Machine-learning estimates, not calculations

According to ML-estimated r2SCAN+rVV10, rutile-type RuO2(101) with a CsCl-type TiTc(100) overlayer has a work of interfacial separation of 4.49 J/m². At the ML-estimated r2SCAN+rVV10 level, TiAl3-type NbGa3(001) with a tetragonal CoPt(100) overlayer shows a work of interfacial separation of 4.06 J/m².